Estimates, from a fitted model

# ML-estimated band gap [electron volts]; ML-estimated shear modulus [gigapascals]
W$_{0.96}$Ge$_{0.04}$S$_2$: 2.05 40.9
holmium cadmium oxide HoCdO$_3$: 3.51 48.6
C3H6P4O3: 3.53 6.7
Rb$_{0.3}$Cs$_{0.7}$PSe$_6$: 2.16 7.5
cobalt nickel oxide Co$_{2.93}$Ni$_{0.07}$O$_4$: 1.49 74
ScZrAgS4: 1.63 25.5
AsS$_4$Y (I4$_1$/acd, No. 142): 2.39 21.0
AlAs0.72Sb0.28: 1.74 39.0
CsMnO$_9$P$_3$: 5.40 26.2
BrCeIn$_5$O$_{11}$: 2.82 54
BaZrS0.73Se2.27: 1.38 29.4
cesium tin lead chloride Cs$_2$Sn$_{0.2}$Pb$_{0.8}$Cl$_6$: 3.27 5.5
strontium cadmium tin sulfide SrCdSnS$_4$: 2.63 18.4
zinc mercury sulfide Zn$_{0.28}$Hg$_{0.72}$S (Pna2$_1$, No. 33): 1.24 20.5
rubidium titanium oxide Rb$_2$Ti$_6$O$_{13}$: 3.28 61
Eu3Pr2(PSe4)4: 1.91 16.0
Ca$_5$Nb$_{11}$O$_{30}$: 3.74 65
AsIn$_2$Se$_3$ (P$\bar{3}$m1, No. 164): 1.28 15.2
Cu2Zn0.75Cd0.25GeSe4: 1.34 26.7
Al$_{0.77}$In$_{0.23}$As$_{0.16}$Sb$_{0.84}$: 1.39 28.9
strontium tin nitride Sr$_2$Sn$_5$N$_8$: 1.73 81
LuPS$_4$Sn: 1.99 19.9
In$_3$Se$_6$Tb: 1.00 21.4
aluminum copper silver sulfide Al$_2$CuAgS$_4$: 3.31 27.4
Cs$_{2.88}$Li$_{0.12}$Ta$_2$AsO$_{11}$: 4.19 25.5
magnesium tin phosphide MgSnP$_2$: 1.92 28.4
Cd0.96Mg0.04Te: 1.60 13.7
P$_2$S$_{4.8}$Se$_{0.2}$: 2.83 8.0
CaGd$_2$Se$_4$: 2.20 25.6
thallium silver tantalum selenide Tl$_{1.2}$Ag$_{1.8}$TaSe$_4$: 1.73 7.5
iron gallium zinc oxide FeGaZn$_2$O$_5$: 2.35 62
bismuth molybdenum tungsten oxide Bi$_2$Mo$_{0.98}$W$_{0.02}$O$_6$ (Pca2$_1$, No. 29): 2.53 42.6